Note: every value here is a machine-learned estimate of the named method's result; none was calculated or measured. Some random noise has been added.

System: Mg on the Si sublattice at the Pt3Si (cementite type)/SiGe(110) interface (remark: an idealized interface); functional: estimated r2SCAN; energy of segregation (dopant at the optimal interface site minus dopant in the semiconductor): -2.6 eV.
The estimated r2SCAN interface segregation energy (referenced to the dopant inside the semiconductor, negative if the best interface site attracts it) for the Li_i defect at the junction of Os and Ge(110) (remark: an idealized interface) is about -0.9 eV.
Next is Cu at an interstitial site at the Sc/SiGe(001) interface (remark: an idealized interface), where estimated r2SCAN puts the bulk-to-interface segregation energy at about -1.34 eV.
Estimated r2SCAN puts the dopant segregation energy (positive if the dopant prefers the semiconductor interior to every interface site) for one Mg atom in place of a host Si atom at the HfNi2Si2/Si(111) interface (remark: an idealized interface) at -2.8 eV.
Evaluating the segregation energy per dopant atom for Ir (fcc) on Si(111) with substitutional Bi at the interface (remark: an idealized interface) with estimated r2SCAN gives -1.4 eV.
Result for interstitial Mn at the junction of Pb and Si(001) (remark: an idealized interface), estimated r2SCAN level, segregation energy (best interface site versus semiconductor bulk, negative values favour pile-up): about -1.1 eV.
The estimated r2SCAN prediction for the dopant segregation energy (best interface site relative to the semiconductor interior, negative if the interface is preferred) of the GdSi/Ge(001) interface with the Zr interstitial (remark: an idealized interface) is -4.53 eV.
Estimated r2SCAN | a single Be atom replacing Ge at the interface of Ge(110) with an overlayer of ZrZn (remark: an idealized interface) | segregation energy (minimum dopant energy over interface sites minus its energy within the semiconductor) | about -1.8 eV
The segregation energy per atom (most stable interface position minus a position inside the semiconductor) for interstitial Ta located at the Si(110)/Ir2Si (Co2Si type) boundary (remark: an idealized interface), according to estimated r2SCAN, is -3.34 eV.
Question: For the Mn_i defect at the interface between Sb and Si(111) (remark: an idealized interface), what is the segregation energy (dopant energy at the best interface site minus that inside the semiconductor) in estimated r2SCAN? Answer: -0.7 eV.
Estimated r2SCAN interfacial segregation energy (energy at the preferred interface site, taking the semiconductor interior as zero) for one As atom in place of a host Ge atom at the interface of TiSi2 on Ge(110) (remark: an idealized interface): -1.14 eV.
What does estimated r2SCAN give for the interfacial dopant segregation energy of the Zr5Si3 (Mn5Si3 type)/Si(111) interface with an extra N atom between lattice sites (remark: an idealized interface)? -2.7 eV.
Entry for a single Ni interstitial at the junction of BaGe6 and Si(001) (remark: an idealized interface): estimated r2SCAN bulk-to-interface transfer energy (dopant energy at the best interface site minus that in the semiconductor) = -1.4 eV.
We consider one In atom in place of a host Si atom at the junction of Ru2Si and SiGe(001) (remark: an idealized interface), for which the estimated r2SCAN interfacial segregation energy (energy at the preferred interface site, taking the semiconductor interior as zero) is -0.9 eV.
